Estimates, from a fitted model

# ML-estimated band gap [eV]; ML-estimated melting point [K]; ML-estimated bulk modulus [GPa]; ML-estimated electronic dielectric constant; ML-estimated Debye temperature θ_D [kelvin]
N0.04Si0.96 0.90, 1385, 93, 12.0, 580
Al2GeTe3 1.34, 1102, 26.1, 8.5, 190
SrSiAg2Se4 1.60, 1176, 44.6, 6.7, 180
terbium manganese gold oxide Tb6MnAu10O26 1.66, 1609, 150, 5.7, 310
Co2NF 2.10, 1378, 148, 5.3, 410
strontium arsenide SrAs6 1.13, 905, 31.7, 11.4, 220
rubidium beryllium antimonide RbBeSb 1.38, 1206, 29.7, 7.0, 240
Ag2CdSnS4 (space group I-42m) 1.74, 1162, 52, 6.1, 200
Ba4As2.45P0.15 0.85, 1562, 33.0, 9.4, 170
Lu6CdNiSe2O9 2.38, 2106, 134, 4.76, 320
CdAl4P4Se 2.30, 1954, 78, 7.2, 390
Ba2BiAsSe5 1.20, 1183, 37.2, 9.8, 190
ZnTi2(PO5)2 3.40, 1389, 102, 3.55, 540
Cs19Hg7H19W4Se19N4 1.66, 748, 16.6, 4.51, 120
lithium silver tantalum oxide Li0.95Ag0.05TaO3 4.16, 1762, 141, 4.65, 490
aluminum indium phosphide Al0.03In0.97P 1.44, 1266, 70, 9.3, 310